Estimates for ideal, clean interfaces

Within ML-r2SCAN+rVV10, P6/mmm CoSn(10-10) on Cmcm Ca3VN3(010) (remark: this method failed a lab check: work of separation) is found to have a separation work of 1.52 J/m². PbS (100) (Fm-3m) covered by NdOCl (001) (P4/nmm) was studied in ML-r2SCAN+rVV10, where its separation work equals 0.53 J/m². Within ML-r2SCAN+rVV10, a film of Pb (111) on anti-rutile-type Ti2N (101) (remark: this method has passed no lab check, and failed one on pairs that react) is found to have an ideal work of separation (W_sep) of 1.99 J/m². Ba2ZrO4 (001) (I4/mmm) covered by CdSe (100) (F-43m) was studied in ML-r2SCAN+rVV10, where its separation work equals 0.87 J/m². Fm-3m Co2MnGa(110) on R-3 CaSnO3(01-12) was studied in ML-r2SCAN+rVV10 (remark: this method failed a lab check: work of separation), where its separation work equals 1.83 J/m². CdSiAs2 (101) (I-42d) covered by MgO (100) (Fm-3m) was studied in ML-r2SCAN+rVV10, where its separation work equals 0.26 J/m². Within ML-r2SCAN+rVV10, Pt (111) (Fm-3m) covered by Ru5Si3 (100) (Pbam) is found to have a separation work of 4.34 J/m². Within ML-r2SCAN+rVV10, YB12 (110) (Fm-3m) covered by V3S (110) (I-42m) is found to have a separation work of 3.61 J/m². a film of Ce (001) on Mo-terminated CuAl2-type Mo2B (001) was studied in ML-r2SCAN+rVV10 (remark: this method has passed no lab check, and failed one on pairs that react), where its ideal work of separation (W_sep) equals 3.7 J/m². Within ML-r2SCAN+rVV10, a film of Ga (010) on C40-type NbSi2 (0001) (remark: this method has passed no lab check, and failed one on pairs that react) is found to have an ideal work of separation (W_sep) of 2.4 J/m². RbHoSe2 (10-14) (R-3m) covered by RbTbSe2 (10-14) (R-3m) was studied in ML-r2SCAN+rVV10, where its separation work equals 0.86 J/m². Within ML-r2SCAN+rVV10, InP (110) (F-43m) covered by V3S (101) (I-42m) (remark: this method failed a lab check: work of separation) is found to have a separation work of 2.48 J/m². a film of CuAu (101) on VSi-terminated A15-type V3Si (001) was studied in ML-r2SCAN+rVV10 (remark: this method has passed no lab check, and failed one on pairs that react), where its ideal work of separation (W_sep) equals 3.37 J/m². Within ML-r2SCAN+rVV10, Pt2Ge3 (100) (Pnma) covered by NbIr3 (110) (Pm-3m) is found to have a separation work of 4.26 J/m². Within ML-r2SCAN+rVV10, LiZn (110) (Fd-3m) covered by FeNi3 (110) (Pm-3m) is found to have a separation work of 3.18 J/m². Within ML-r2SCAN+rVV10, SrSn (010) (Cmcm) covered by AuZn (111) (Pm-3m) is found to have a separation work of 1.61 J/m².